Estimates only: a machine-learned model predicted what each named method would give, and no value below is a calculation or measurement. Some random noise has been added.

Our surrogate HSE06 estimate of the defect-defect binding energy for SiGe, ordered as zinc blende (the real alloy is random) containing an interstitial Pd atom and one Pt atom in place of a host Ge atom as nearest neighbours (remark: all defects neutral) is about 1.31 eV.
For Al(111) deposited over 3.2 Mn atoms per square nanometre on V-ended aluminium diboride-type VB2(0001) (remark: this method has passed no lab check, and failed one on pairs that react), we find the surrogate r2SCAN+rVV10 work of separation to be about 4.2 J/m².
For reference, the surrogate HSE06 pair dissociation energy (energy needed to split the neutral pair into isolated neutral defects) for Ag on the Si sublattice immediately neighbouring Al at a site normally held by Ge in SiGe is 0.39 eV.
The surrogate r2SCAN number for the interface segregation energy of the Al-on-Ge substitution at the boundary between Ge(110) and a film of Be (remark: an idealized interface) is -0.81 eV.
The binding energy (energy released when two neutral defects form a neutral pair) that surrogate HSE06 assigns to an adsorbed Cl atom in the first coordination shell of an extra B atom on the monolayer in monolayer WS2 is 3.4 eV.
For Ge containing one F atom in an interstitial position attached to the vacancy-centred Si3V cluster (remark: all defects neutral), the interstitial trapping energy at the surrogate HSE06 level of theory is 1.88 eV.
If you need the energy of segregation (dopant at the optimal interface site minus dopant in the semiconductor) for an interface between Pd (fcc) and Si(110) containing interstitial Ni (remark: an idealized interface), surrogate r2SCAN gives -1.4 eV.
Checked the surrogate r2SCAN interfacial dopant segregation energy for the Sn-on-Si substitution at the interface that SiGe(001) forms with ScIn3 (remark: an idealized interface) and got 0.2 eV.
Using surrogate HSE06, we find that the total binding energy for a cluster of two S and two C substituted next to a vacancy in germanium (remark: all defects neutral) is about 5.2 eV.
Next is a complex of substitutional C on the O site and the C interstitial at nearest-neighbour separation in tetragonal SrTiO3, where surrogate HSE06 puts the association energy (energy released on pairing, with all species neutral) at about 3.6 eV.
Here the interfacial work of separation for tugarinovite-type MoO2(010) covered first with 13.0 S atoms per square nanometre and then with Sb(0001) (remark: this method has passed no lab check, and failed one on pairs that react) is given by surrogate r2SCAN+rVV10 as 0.3 J/m2.
Going by surrogate HSE06, the attachment energy (one extra neutral interstitial joining a neutral cluster, positive if bound) for silicon containing Nb at an interstitial site attached to the Sn3V cluster should be 1.71 eV.
For the binding energy (separated minus paired, all defects neutral) for monolayer MoSe2 containing Cl substituting for Se and a single Bi atom replacing Mo as nearest neighbours, the surrogate HSE06 value is 2.00 eV.
Within the surrogate HSE06 approximation, the neutral complex binding energy for the 1NN complex of a single Te atom replacing Ge with Zr at an interstitial site in germanium takes the value 1.3 eV.
